Estimated by a model fitted to DFT

Crystal; Functional; Remark; Result
P42/mnm Ti2N(210) on P63/mmc WS2(0001); ML-predicted r2SCAN+rVV10; this method failed a lab check: work of separation; interface separation energy 1.86 J/m2
Fm-3m Rh(110) on P63mc ZnO(11-20); ML-predicted r2SCAN+rVV10; this method failed a lab check: work of separation; interface separation energy 1.92 J/m2
P63/mmc Tb(0001) on R-3m RbYS2(10-14); ML-predicted r2SCAN+rVV10; this method failed a lab check: work of separation; interface separation energy 0.97 J/m2
rhombohedral UO2F2(0001) covered by rock-salt InTe(111); ML-predicted r2SCAN+rVV10; this method failed a lab check: work of separation; interface separation energy 0.59 J/m2
tetragonal Ba2ZrO4(110) covered by tetragonal FePd(101); ML-predicted r2SCAN+rVV10; this method failed a lab check: work of separation; interface separation energy 1.22 J/m2
half-Heusler YPtSb(100) covered by cubic LaCd(111); ML-predicted r2SCAN+rVV10; this method failed a lab check: work of separation; interface separation energy 2.03 J/m2
α-B6O(01-12) covered by tetragonal MnIr(112); ML-predicted r2SCAN+rVV10; this method failed a lab check: work of separation; interface separation energy 3.25 J/m2
hexagonal YB2(11-20) covered by cubic LaRu2(100); ML-predicted r2SCAN+rVV10; -; interface separation energy 3.5 J/m2
P-3m1 CaMg2N2(10-11) on P-1 CaGe2O5(010); ML-predicted r2SCAN+rVV10; -; interface separation energy 0.75 J/m2
P63mc MoN(11-20) on I4/mmm NbPd3(112); ML-predicted r2SCAN+rVV10; -; interface separation energy 4.05 J/m2
rhombohedral AgInO2(01-12) covered by AlB2-type YSi2(10-10); ML-predicted r2SCAN+rVV10; this method failed a lab check: work of separation; interface separation energy 1.61 J/m2
TiAl(101)/Y-terminated YB2(0001) (aluminium diboride type) interface; ML-predicted r2SCAN+rVV10; this method has passed no lab check, and failed one on pairs that react; work of interfacial separation per unit area 2.6 J/m2